Estimated by a model fitted to DFT

fcc Pt(100)/tetragonal LaCuOS(101)
functional: ML-estimated r2SCAN+rVV10
remark: this method failed a lab check: work of separation
W_sep: 1.93 J m⁻²

bcc Mo(110)/D022 NbGa3(101)
functional: ML-estimated r2SCAN+rVV10
W_sep: 3.96 J m⁻²

Ru(0001) on Sr-ended SrMoO3(001) (cubic perovskite structure)
functional: ML-estimated r2SCAN+rVV10
remark: this method has passed no lab check, and failed one on pairs that react
W_sep: 1.41 J m⁻²

P4/nmm AgLaOS(001) on R-3m Ba2NF(10-14)
functional: ML-estimated r2SCAN+rVV10
W_sep: 1.6 J m⁻²

I4/m Hf5Te4(100) on Pnma IrSi(011)
functional: ML-estimated r2SCAN+rVV10
W_sep: 1.54 J m⁻²

cubic LaSe(100)/antifluorite Mg2Si(110)
functional: ML-estimated r2SCAN+rVV10
remark: this method failed a lab check: work of separation
W_sep: 1.18 J m⁻²

rhombohedral CaPtF6(01-12)/rhombohedral CaCO3(10-11)
functional: ML-estimated r2SCAN+rVV10
W_sep: 0.63 J m⁻²

P63/mmc TiSe(10-10) on Pnma NiSi(001)
functional: ML-estimated r2SCAN+rVV10
W_sep: 1.66 J m⁻²

cubic AlAs(110)/tetragonal Cu2S(101)
functional: ML-estimated r2SCAN+rVV10
W_sep: 0.88 J m⁻²

Cu(111) coating on WB(110) (α-MoB type)
functional: ML-estimated r2SCAN+rVV10
remark: this method has passed no lab check, and failed one on pairs that react
W_sep: 3.44 J m⁻²

orthorhombic ZrGe2(010)/cubic Rb2Se(110)
functional: ML-estimated r2SCAN+rVV10
remark: this method failed a lab check: work of separation
W_sep: 0.74 J m⁻²

hexagonal PdTe(10-10)/tetragonal InGaAs2(100) [zincblende (110)]
functional: ML-estimated r2SCAN+rVV10
remark: this method failed a lab check: work of separation
W_sep: 1.04 J m⁻²